ML estimates for real and hypothetical materials

1. TaC on InAlAs2(001): ML-r2SCAN meta-GGA areal energy density of the interface 1.34 J m⁻²
2. monolayer PtSe2 on Os(10-10): ML-r2SCAN+rVV10 with HSE06 band edges (remark: this method failed a lab check) electron Schottky barrier 1.30 eV
3. BaSr5Te6 (space group P422), at 300 K: ML-r2SCAN+rVV10 isotopically pure lattice thermal conductivity 6.0 W/m-K
4. V3RuB4 (space group Amm2): ML-r2SCAN meta-GGA bare plasma frequency ωpl 3.91 eV